Surrogate-model predictions

1. wurtzite GaN [P63mc], Si on N's site next to a vacancy of N: estimated HSE06 binding energy E_b (isolated defects minus complex) for neutral defects 2.62 eV
2. HfO2 [Pca21], N on O's site next to interstitial Cu: surrogate HSE06 binding energy E_b (isolated defects minus complex) for N_O⁻ + Cu_i⁺ -> (N_O-Cu_i)⁰ 0.73 eV